Estimated by a model fitted to DFT

Task: estimate the surrogate r2SCAN+rVV10 result for CoAl(110)/CrO2(110).
Answer: interface separation energy 2.46 J/m^2

Q: What does surrogate r2SCAN+rVV10 give for P63/mmc AuSn(0001) on Fddd Ag2SO4(001) (remark: this method failed a lab check: work of separation)?
A: The interface separation energy is 0.87 J/m^2.